Machine-learning estimates, not calculations

| Compound | Theory | Remark | Work of separation [J/m²] |
|---|---|---|---|
| Pm-3m ScAl3(100) on P6/mmm YbSi2(11-20) | surrogate r2SCAN+rVV10 | - | 1.8 |
| P63/mmc Ti(0001) on Fm-3m Cs2ZrCl6(100) | surrogate r2SCAN+rVV10 | this method failed a lab check: work of separation | 0.4 |
| YPt₂(111)/Pt₃Te₄(0001) | surrogate r2SCAN+rVV10 | - | 1.8 |
| MgTe(101̄0)/BaAl₂O₄(0001) | surrogate r2SCAN+rVV10 | - | 1.2 |
| PtSi(100)/cubic GeTe(100) | surrogate r2SCAN+rVV10 | this method failed a lab check: work of separation | 1.3 |
| BaCu₂Se₂(100)/AgAlSe₂(110) | surrogate r2SCAN+rVV10 | - | 1 |
| Fe(110)/MoB₂(101̄4) | surrogate r2SCAN+rVV10 | this method has passed no lab check, and failed one on pairs that react | 4.5 |
| Nb₄N₅(100)/Se(101̄0) | surrogate r2SCAN+rVV10 | this method failed a lab check: work of separation | 1.7 |